Output of a DFT surrogate for known or invented materials (not simulated directly)

We ran ML-HSE06+SOC on the Ga0.3125Al0.6875As/Mg0.9375Zn0.0625S interface on a (001) GaAs substrate (remark: this method failed a lab check) and found that its valence-band offset (Al0.6875Ga0.3125As minus Zn0.0625Mg0.9375S) is 2.28 eV.